Approximate values: calculated results with some random noise added.

Approximate hybrid DFT (HSE06) predicts the (2-/-) defect level above the top of the valence band for the V$_{O}$–La$_{Hf}$ complex in monoclinic ordered Hf$_{0.5}$Zr$_{0.5}$O$_2$ (Pc, no. 7, alloy in an ordered configuration) to be 5.71 eV.
For the Si$_{B}$–Si$_{B}$ complex in zinc blende boron nitride, we find the approximate PBE0 (0/+) defect level above the top of the valence band to be 4.40 eV.
The approximate PBE0 prediction for the (-/0) defect level above the top of the valence band of the V$_{O}$–Ta$_{Hf}$ complex in monoclinic ordered Hf$_{0.5}$Zr$_{0.5}$O$_2$ (Pc, no. 7, alloy in an ordered configuration) is 5.13 eV.
The (-/0) defect level above the top of the valence band that approximate hybrid DFT (HSE06) assigns to the V$_{Al}$–B$_{Al}$ complex in wurtzite aluminium nitride (remark: B_Al–v_Al can rearrange into a lower defect) is about 2.15 eV.
We consider the Sr$_{Hf}$–C$_{O}$ complex in monoclinic ordered Hf$_{0.5}$Zr$_{0.5}$O$_2$ (Pc, no. 7, alloy in an ordered configuration) (remark: the host may rearrange around C_O–Sr_Hf(+2)), for which the approximate PBE0 (0/2+) defect level above the top of the valence band is about 3.04 eV.
For the N$_{i}$–N$_{i}$ complex in monoclinic hafnium(IV) oxide (P2$_1$/c, no. 14), we find the approximate DFT (r2SCAN) (-/0) defect level above the top of the valence band to be about 3.01 eV.
